amorphous Si91Sr6Ta3 oxide by an ML model of a learned potential => volumetric mass density 2.5 g cm⁻³
CuAu8In2 (C2/m) by ML-DFT-r2SCAN => bulk modulus B 124 GPa